Note: every value here is a machine-learned estimate of the named method's result; none was calculated or measured. Some random noise has been added.

The estimated HSE06 number for the cumulative binding energy of a vacancy decorated with one S and three B on adjacent substitutional sites in germanium (remark: all defects neutral) is about 2.61 eV.
Applied to the N_i defect and the N-on-Ge substitution on neighbouring sites in SiGe, ordered as zinc blende (the real alloy is random), estimated HSE06 gives the neutral-state binding energy as 2.6 eV.
The entry for the first-neighbour pair formed by substitutional Ru on the Si site and a substitutional Sn atom in Si (Fd-3m) (remark: all defects neutral) records the estimated HSE06 binding energy as about 0.4 eV.
Estimated HSE06 puts the pair binding energy (neutral charge states, negative if unbound) for the nearest-neighbour pair of an extra Mo atom between lattice sites and an interstitial Mo atom in Si at 0.86 eV.
Estimated HSE06 interstitial-to-cluster binding energy for the defect in germanium made by adding an extra C atom between lattice sites to the Ga2V cluster (remark: all defects neutral): 4.9 eV.
We consider a complex of an interstitial Na atom and substitutional Br on the Ge site at nearest-neighbour separation in germanium, for which the estimated HSE06 binding energy (neutral pair relative to its separate neutral parts, positive if bound) is 1.3 eV.
System: a single CV defect in silicon with the Al_i defect attached; functional: estimated HSE06; interstitial detachment energy (cost of moving the added interstitial far from the cluster, all species neutral): 6.4 eV.
The estimated HSE06 functional places the complex binding energy (sum of the two neutral formation energies minus that of the neutral pair) for the nearest-neighbour configuration of one S atom in place of a host Si atom and the H interstitial in SiGe, ordered as zinc blende (the real alloy is random) at 1.9 eV.
The estimated HSE06 result for the overall binding energy of a single ZnGa3V defect in Si (remark: all defects neutral) is 5.8 eV.
We report the estimated HSE06 neutral-pair binding energy (positive when the pair is more stable than its separate neutral parts) for O at an interstitial site and the Cu-on-Si substitution in adjacent positions in the SiGe, ordered as zinc blende (the real alloy is random) lattice as about 0.54 eV.
Going by estimated HSE06, the binding energy (separated minus paired, all defects neutral) for a substitutional Na atom in the first coordination shell of interstitial Ti in Si should be about 2.4 eV.
The estimated HSE06 prediction for the binding energy (separated minus paired, all defects neutral) of the first-neighbour pair formed by Y at a site normally held by Ge and a single Zr interstitial in SiGe is about 2.1 eV.
